ML-r²SCAN+rVV10 with HSE06 band edges gives an In dopant on a Ge site (In_{Ge}) in germanium diselenide (I4̄2d) (remark: further charges may be stable) an Ec − ε(0/-1) of 2.09 eV.
ML-r²SCAN with HSE06 band edges gives an In dopant on a Si site (In_{Si}) in MgGa₂SiP₄ (I4̄2m) (remark: further charges may be stable) an Ec − ε(0/-1) of 2.07 eV.
ML-HSE06 predicts that an O interstitial (Oᵢ) in ErAsO₄ (I4₁/amd) (remark: further charges may be stable; 4f levels left out) has an Ec − ε(0/-1) of 2.76 eV.
ML-HSE06 gives N on S's site in CuAlGeS4 (I-4) (remark: further charges may be stable) an Ec − ε(0/-1) of 1.83 eV.
ML-r²SCAN with HSE06 band edges predicts that W on Ta's site in ZnTaO3F (P-1) (remark: further charges may be stable) has an Ec − ε(0/-1) of 1.09 eV.
ML-r²SCAN with HSE06 band edges gives a Li dopant on a Zn site (Li_{Zn}) in Cu₂ZnSiTe₂S₂ (C2) (remark: further charges may be stable) an Ec − ε(0/-1) of 1.65 eV.
ML-r²SCAN with HSE06 band edges gives a Co dopant on a Mg site (Co_{Mg}) in Mg₂PN₃ (Cmc2₁) (remark: further charges may be stable) an Ec − ε(0/-1) of 1.51 eV.
ML-HSE06 gives the P vacancy (V_{P}) in Ba₃Al₂P₄ (R3̄c) (remark: further charges may be stable) an Ec − ε(0/-1) of 0.14 eV.
ML-HSE06 gives N on Se's site in Cu2Al2TeSe3 (C2) (remark: further charges may be stable) an Ec − ε(0/-1) of 2.03 eV.
ML-HSE06 gives a Mg dopant on a Cd site (Mg_{Cd}) in Cd₂TeSe (P4̄m2) (remark: further charges may be stable) an Ec − ε(0/-1) of 0.01 eV.
ML-r²SCAN with HSE06 band edges gives Ag on the In site (Ag_{In}) in Ag₂InGaS₄ (I4̄) (remark: further charges may be stable) an Ec − ε(0/-1) of 1.26 eV.
ML-HSE06 predicts that a Cr dopant on a Sc site (Cr_{Sc}) in Ni₂Sc₂O₇ (Fd3̄m) (remark: further charges may be stable) has an Ec − ε(0/-1) of 0.31 eV.